All results below come from a machine-learned surrogate that estimates what the named method would give; none is a calculation or measurement. Some random noise has been added.

As for substitutional Pd on the Zn site next to a single O vacancy in wurtzite ZnO, the pair binding energy (energy of the isolated neutral defects minus that of the neutral pair) with ML-predicted HSE06 comes out at about 2.0 eV.
For a single Cl interstitial at the interface that Ge(001) forms with FeGe (remark: an idealized interface), the dopant segregation energy expected from ML-predicted r2SCAN is about -3.46 eV.
The table lists the ML-predicted r2SCAN relaxed separation work (lower of the values for leaving the impurity on the film or on the substrate) for Al(111) on rock salt-type HfC(110) with F impurities at 7.1e14 cm⁻² where the two meet (remark: not checked against measurements) as 2.4 J/m².
Q: What is the ML-predicted HSE06 neutral complex binding energy for a single Si atom replacing Zr immediately neighbouring an extra Zn atom between lattice sites in ZrO2? A: about 1.96 eV.
For a system consisting of substitutional P at the amorphous Zn0.7Zr0.3O1.3/Si(001) interface (remark: an idealized interface; a learned potential made the glass), the ML-predicted r2SCAN segregation energy (energy change on moving the dopant from inside the semiconductor to its most stable interface site) is about -1.10 eV.
The entry for Cr(110) on Si3N4(10-10) (β-silicon nitride structure) with Zr impurities at 1.1e15 cm⁻² where the two meet (remark: not checked against measurements) records the ML-predicted r2SCAN relaxed separation work (lower of the values for leaving the impurity on the film or on the substrate) as 3.13 J/m2.
For the Ti(0001)/Ga-ended Ti2GaC(0001) (211 MAX structure) interface with F at a coverage of 1.14 ML (remark: not checked against measurements), we find the ML-predicted r2SCAN relaxed separation work (lower of the values for leaving the impurity on the film or on the substrate) to be 0.0 J/m2.
If you need the interface segregation energy (referenced to the dopant inside the semiconductor, negative if the best interface site attracts it) for a substitutional Al atom in the interfacial region of NbCrN/Si(001) (remark: an idealized interface), ML-predicted r2SCAN gives -1.5 eV.
The ML-predicted r2SCAN data give the relaxed work of separation for a layer of Ni(001) on a substrate of rock salt-type TiN(001) with O at a coverage of 0.46 ML sandwiched between them (remark: not checked against measurements) as 1.8 J/m².
With the ML-predicted HSE06 functional, the association energy (energy released on pairing, with all species neutral) for a single Ta interstitial paired with P at a site normally held by S at nearest-neighbour distance in MoS2 (P63/mmc) works out to 2.0 eV.
Note that the ML-predicted HSE06 neutral-pair binding energy (positive when the pair is more stable than its separate neutral parts) for monolayer WS2 with Sc at a site normally held by W sitting right next to substitutional Mn on the W site is about 1.2 eV.
Based on ML-predicted HSE06, the binding energy for a pair of adjacent defects in Si comprising a substitutional Se atom and Hf on the Si sublattice (remark: all defects neutral) is estimated at about 0.98 eV.
Within ML-predicted r2SCAN, the interfacial segregation energy for Ga substituting for Si at the interface of Si(001) with an overlayer of ZrAg (remark: an idealized interface) comes to -1.2 eV.
